Estimates for ideal, clean interfaces

With estimated r2SCAN+rVV10, we obtain for cubic Rb₂Se (110) covered by hexagonal NbSi₂ (101̄0) (remark: this method failed a lab check: work of separation) a W_sep of 0.97 J/m2.
Calculations on La (001) on graphite-type C (0001) with estimated r2SCAN+rVV10 (remark: this method failed its lab check) yield a W_sep of 0.88 J/m2.
With estimated r2SCAN+rVV10, we obtain for orthorhombic BaZnOS (110) covered by orthorhombic Rb₂PtS₂ (011) a W_sep of 0.79 J/m2.
With estimated r2SCAN+rVV10, we obtain for hexagonal BeO (0001)A covered by paraelectric BaAl₂O₄ (0001) a W_sep of 2.68 J/m2.
Calculations on tetragonal Sn (110) covered by hexagonal Ru (101̄1) with estimated r2SCAN+rVV10 yield a W_sep of 3.22 J/m2.
With estimated r2SCAN+rVV10, we obtain for rhombohedral InGaZnO₄ (112̄0) covered by rock-salt InTe (111) (remark: this method failed a lab check: work of separation) a W_sep of 0.88 J/m2.
Calculations on B2 TiTc (111) covered by MAX-phase Zr₂InN (0001) with estimated r2SCAN+rVV10 yield a W_sep of 4.3 J/m2.
Calculations on monoclinic TaSb₂ (001) covered by orthorhombic Fe₃Al₂Si₄ (010) with estimated r2SCAN+rVV10 yield a W_sep of 3.57 J/m2.